Crystal  Symmetry  Method  Vibrational Helmholtz free energy at 200 K [meV atom⁻¹]
TiVO₄(OH)  P2₁/c, #14  ML-r2SCAN+U  97.1
Y2Ta2Pb2Se2Br6O7  P21  ML-r2SCAN  15.3